Al10Ni6Pt9Rh5 [I-4] was studied in ML-DFT-r2SCAN, where its plasma frequency equals 2.77 eV.
Al6Au10Cu15Zn5 [C2/m] was studied in ML-DFT-r2SCAN, where its plasma frequency equals 6.29 eV.
Within ML-r2SCAN+rVV10, Ta6Te32Pd4Rh3 [I4/mmm] is found to have a plasma frequency of 2.01 eV.
Co4Fe4NiPd8Rh2 [C2/m] was studied in ML-DFT-r2SCAN, where its plasma frequency equals 5.03 eV.
Sr2Pt3InGa4 [P-4m2] was studied in ML-DFT-r2SCAN, where its plasma frequency equals 4.73 eV.
Within ML-r2SCAN+rVV10, As2NSr6 [P21/c] is found to have a plasma frequency of 1.08 eV.
Within ML-DFT-r2SCAN, Au3Ga2La4Nb2 [P4/mmm] is found to have a plasma frequency of 3.12 eV.
ThZrRhAu [Cmcm] was studied in ML-DFT-r2SCAN, where its plasma frequency equals 3.57 eV.
C4ScTi3 [Pm-3m] was studied in ML-DFT-r2SCAN, where its plasma energy in r2SCAN equals 5.16 eV.
Th4NiBi2Sb2 [C2/m] was studied in ML-r2SCAN+rVV10, where its plasma frequency equals 1.98 eV.
Ga2La8Mg3Pt3Te9 [R-3m] was studied in ML-r2SCAN+rVV10, where its plasma frequency equals 1.66 eV.
Within ML-DFT-r2SCAN, Cu7Ir3Sr [R-3c] is found to have a plasma frequency of 3.29 eV.
Within ML-DFT-r2SCAN, NbPd4Sn [C2/m] is found to have a plasma frequency of 3.99 eV.
Within ML-DFT-r2SCAN, Sc6In7Ga4Sn7 [I212121] is found to have a plasma frequency of 3.60 eV.
AsBi3CoS4Sb3Y12 [C2/m] was studied in ML-r2SCAN+rVV10, where its plasma frequency equals 1.69 eV.
Within ML-DFT-r2SCAN, AuBaPd2 [R-3m] is found to have a plasma frequency of 3.56 eV.
Rh3ScSi2 [I41md] was studied in ML-DFT-r2SCAN, where its plasma frequency equals 3.34 eV.
Within ML-DFT-r2SCAN, GeRhSm [Pnma] is found to have a plasma energy in r2SCAN of 3.02 eV.
Sc4Ir3Ga [P4/mmm] was studied in ML-DFT-r2SCAN, where its plasma frequency equals 3.87 eV.
Within ML-DFT-r2SCAN, B2Ba3Ni6Si [R-3m] is found to have a plasma frequency of 2.87 eV.
Ca3Ag2Bi4 [C2/m] was studied in ML-r2SCAN+rVV10, where its plasma frequency equals 2.50 eV.
Ga4Ru3Y2 [Fmmm] was studied in ML-DFT-r2SCAN, where its plasma frequency equals 3.25 eV.
Ba2AgGa4Si3 [P-4m2] was studied in ML-DFT-r2SCAN, where its plasma frequency equals 3.80 eV.
Within ML-DFT-r2SCAN, Ho3Rh2Y9 [Immm] is found to have a plasma frequency of 1.73 eV.